ZrO2 covered by Pt3Re; ML-r2SCAN meta-GGA (remark: a learned potential made the glass; this method failed a lab check); Φ_m,eff: 4.83 eV
Al2O3 covered by Tl3Sb; ML-r2SCAN meta-GGA (remark: a learned potential made the glass; this method failed a lab check); Φ_m,eff: 3.86 eV
ZrO2 covered by W3Ti, with 4.5 O/nm² at the interface; ML-r2SCAN meta-GGA (remark: a learned potential made the glass; this method failed a lab check); Φ_m,eff: 4.01 eV
ZrO2 covered by Ir3Zr, with 2 O/nm² at the interface; ML-r2SCAN meta-GGA (remark: a learned potential made the glass; this method failed a lab check); Φ_m,eff: 4.45 eV
Mg3Ni on amorphous ZrO2; ML-r2SCAN meta-GGA (remark: a learned potential made the glass; this method failed a lab check); Φ_m,eff: 3.52 eV
ZrO2 covered by LuTa; ML-r2SCAN meta-GGA (remark: a learned potential made the glass; this method failed a lab check); Φ_m,eff: 3.58 eV
SiO2 covered by crystalline MoScN2; ML-r2SCAN meta-GGA (remark: a learned potential made the glass; this method failed a lab check); Φ_m,eff: 3.40 eV
ZrO2 covered by Zn3Au; ML-r2SCAN meta-GGA (remark: a learned potential made the glass; this method failed a lab check); Φ_m,eff: 3.97 eV
SiO2 covered by LaTc; ML-r2SCAN meta-GGA (remark: a learned potential made the glass; this method failed a lab check); Φ_m,eff: 3.03 eV
SiO2 covered by Mg3Ca; ML-r2SCAN meta-GGA (remark: a learned potential made the glass; this method failed a lab check); Φ_m,eff: 3.08 eV
HfO2 covered by RhTi, with 4.5 O/nm² at the interface; ML-r2SCAN meta-GGA (remark: a learned potential made the glass; this method failed a lab check); Φ_m,eff: 4.13 eV
Ir3Zr on amorphous HfO2; ML-r2SCAN meta-GGA (remark: a learned potential made the glass; this method failed a lab check); Φ_m,eff: 4.28 eV
Al2O3 covered by Ni3Ba; ML-r2SCAN meta-GGA (remark: a learned potential made the glass; this method failed a lab check); Φ_m,eff: 3.38 eV
HfO2 covered by SrV, with 2 O/nm² at the interface; ML-r2SCAN meta-GGA (remark: a learned potential made the glass; this method failed a lab check); Φ_m,eff: 3.28 eV
crystalline TaZrN2 on amorphous Al2O3; ML-r2SCAN meta-GGA (remark: a learned potential made the glass; this method failed a lab check); Φ_m,eff: 4.53 eV
ZrO2 covered by SrTa; ML-r2SCAN meta-GGA (remark: a learned potential made the glass; this method failed a lab check); Φ_m,eff: 3.53 eV